Estimates for ideal, clean interfaces

compound & method & remark & work of separation [J/m²] \\
\hline
cubic YB6 (111) covered by tetragonal InBi (001) & ML-r2SCAN+rVV10 & - & 0.62 \\
TaB (101)–Ba (110) interface & ML-r2SCAN+rVV10 & this method has passed no lab check, and failed one on pairs that react & 1.75 \\
cubic NaF (100) covered by trigonal CaI2 (0001) & ML-r2SCAN+rVV10 & - & 0.16 \\
P63/mmc Co(0001) on P63/mmc PdTe(10-10) & ML-r2SCAN+rVV10 & - & 1.92 \\
trigonal Ta2C (01-11) covered by orthorhombic NiSi (111) & ML-r2SCAN+rVV10 & - & 4.43 \\
P213 CoSi(110) on Fm-3m PtSn2(110) & ML-r2SCAN+rVV10 & - & 2.3 \\
trigonal ZrS2 (0001) covered by cubic Na2Se (111) & ML-r2SCAN+rVV10 & - & 0.29 \\
F-43m InAs(110) on I-42m Cu2ZnGeS4(110) & ML-r2SCAN+rVV10 & - & 0.79 \\
L-Mg2NF (100) covered by tetragonal TiAl (110) & ML-r2SCAN+rVV10 & this method failed a lab check: work of separation & 1.54 \\
Fm-3m ScSb(100) on Fd-3m YRh2(100) & ML-r2SCAN+rVV10 & - & 2.19 \\
cubic SrCl2 (110) covered by tetragonal Ga2AsP (112) [zincblende (110)] & ML-r2SCAN+rVV10 & - & 0.36 \\
tetragonal La2O2Te (101) covered by trigonal MgI2 (0001) & ML-r2SCAN+rVV10 & - & 0.24 \\
face-centered cubic Au (111) covered by monoclinic NbSb2 (20-1) & ML-r2SCAN+rVV10 & - & 1.61 \\
Fm-3m PtIn2(110) on Fm-3m Cs2GeF6(111) & ML-r2SCAN+rVV10 & this method failed a lab check: work of separation & 0.21 \\
tetragonal Ba3In2O6 (001) covered by emplectite BiCuS2 (001) & ML-r2SCAN+rVV10 & - & 0.53 \\
trigonal CaMg2As2 (0001) covered by cubic SrHg (110) & ML-r2SCAN+rVV10 & this method failed a lab check: work of separation & 0.93 \\